Estimated by a model fitted to DFT

- bcc K(110)/orthorhombic HfSi(001) interface: estimated r2SCAN+rVV10 work per unit area to separate the interface into two free surfaces 0.7 J/m^2
- 4H SiC(0001)A on Imma MgB7(001): estimated r2SCAN+rVV10 work per unit area to separate the interface into two free surfaces 3.5 J/m^2
- P63/mmc Be(0001) on P42/mnm MnO2(100): estimated r2SCAN+rVV10 (remark: this method failed a lab check: work of separation) work per unit area to separate the interface into two free surfaces 2.3 J/m^2
- tetragonal WSi2(110)/Heusler Co2FeSi(111) interface: estimated r2SCAN+rVV10 work per unit area to separate the interface into two free surfaces 4.6 J/m^2
- tetragonal MgAs4(101)/cubic Rb2Se(110) interface: estimated r2SCAN+rVV10 work per unit area to separate the interface into two free surfaces 0.8 J/m^2
- cubic ZrMo2(100)/cubic Cu3VS4(100) interface: estimated r2SCAN+rVV10 (remark: this method failed a lab check: work of separation) work per unit area to separate the interface into two free surfaces 2.7 J/m^2
- sulvanite-type Cu3TaTe4(110)/tetragonal BaTiO3(100) interface: estimated r2SCAN+rVV10 work per unit area to separate the interface into two free surfaces 0.5 J/m^2
- tetragonal MoO2(001)/C40 TaGe2(10-11) interface: estimated r2SCAN+rVV10 work per unit area to separate the interface into two free surfaces 1.5 J/m^2
- tetragonal V3B2(100)/TiSi2-type RuAl2(111) interface: estimated r2SCAN+rVV10 (remark: this method failed a lab check: work of separation) work per unit area to separate the interface into two free surfaces 4.1 J/m^2
- cubic DyH2(110)/tetragonal BaWO4(101) interface: estimated r2SCAN+rVV10 (remark: this method failed a lab check: work of separation) work per unit area to separate the interface into two free surfaces 0.8 J/m^2
- rhombohedral Ti8C5(01-12)/bcc Ta(110) interface: estimated r2SCAN+rVV10 work per unit area to separate the interface into two free surfaces 4 J/m^2
- Ce(111) in contact with YB2(10−11): estimated r2SCAN+rVV10 (remark: this method has passed no lab check, and failed one on pairs that react) reversible work per unit area to separate the interface into two free surfaces 2.4 J/m^2
- fluorite CaF2(110)/double perovskite Ca3WO6(001) interface: estimated r2SCAN+rVV10 work per unit area to separate the interface into two free surfaces 1.1 J/m^2
- L10 MnPt(001)/cubic LaTe(100) interface: estimated r2SCAN+rVV10 work per unit area to separate the interface into two free surfaces 2 J/m^2
- trigonal TiSe2(0001)/hexagonal YCu5(0001) interface: estimated r2SCAN+rVV10 work per unit area to separate the interface into two free surfaces 1.7 J/m^2
- hexagonal C(0001)/rhombohedral PdCoO2(01-15) interface: estimated r2SCAN+rVV10 work per unit area to separate the interface into two free surfaces 0.8 J/m^2
- cubic NaCl(110)/palmierite-type Ba3V2O8(01-12) interface: estimated r2SCAN+rVV10 work per unit area to separate the interface into two free surfaces 0.9 J/m^2
- P21/m V2O5(001) on I4/mmm Ba2PbO4(112): estimated r2SCAN+rVV10 work per unit area to separate the interface into two free surfaces 0.6 J/m^2
- trigonal La2O3(0001)/tetragonal K2PdCl4(100) interface: estimated r2SCAN+rVV10 work per unit area to separate the interface into two free surfaces 0.4 J/m^2
- C15 NdMg2(111)/hexagonal Dy(0001) interface: estimated r2SCAN+rVV10 work per unit area to separate the interface into two free surfaces 2.1 J/m^2
- orthorhombic CoGe2(110)/tetragonal AgIn5Se8(001) interface: estimated r2SCAN+rVV10 (remark: this method failed a lab check: work of separation) work per unit area to separate the interface into two free surfaces 1.1 J/m^2
- I4/mmm NbPd3(101) on P-3m1 CaO2H2(0001): estimated r2SCAN+rVV10 (remark: this method failed a lab check: work of separation) work per unit area to separate the interface into two free surfaces 1.2 J/m^2
- hexagonal HfB2(10-11)/delafossite CuCrO2(11-20) interface: estimated r2SCAN+rVV10 (remark: this method failed a lab check: work of separation) work per unit area to separate the interface into two free surfaces 2.2 J/m^2
- tetragonal LaOF(001)/tetragonal SrO2(001) interface: estimated r2SCAN+rVV10 work per unit area to separate the interface into two free surfaces 0.8 J/m^2
- cubic Cu3TaSe4(110)/orthorhombic RuGa2(111) interface: estimated r2SCAN+rVV10 work per unit area to separate the interface into two free surfaces 1.1 J/m^2
- Al3Sc(111) in contact with PtSi(210): estimated r2SCAN+rVV10 (remark: this method has passed no lab check, and failed one on pairs that react) reversible work per unit area to separate the interface into two free surfaces 2.5 J/m^2
- tetragonal Co2B(211)/tetragonal K2PtCl4(001) interface: estimated r2SCAN+rVV10 (remark: this method failed a lab check: work of separation) work per unit area to separate the interface into two free surfaces 0.3 J/m^2
- Fm-3m Ni(111) on P-4m2 AlInAs2(100) [zincblende (110)]: estimated r2SCAN+rVV10 (remark: this method failed a lab check: work of separation) work per unit area to separate the interface into two free surfaces 2.3 J/m^2
- cubic Co2MnSi(211)/cubic TiIr3(100) interface: estimated r2SCAN+rVV10 work per unit area to separate the interface into two free surfaces 4.8 J/m^2
- Fm-3m NbC(100) on Pm-3n V3Sb(100): estimated r2SCAN+rVV10 work per unit area to separate the interface into two free surfaces 2.9 J/m^2
- rhombohedral LaCuO3(01-12)/orthorhombic CaTiO3(010) interface: estimated r2SCAN+rVV10 (remark: this method failed a lab check: work of separation) work per unit area to separate the interface into two free surfaces 3.1 J/m^2
- cubic Ir(110)/bcc K(100) interface: estimated r2SCAN+rVV10 work per unit area to separate the interface into two free surfaces 1.7 J/m^2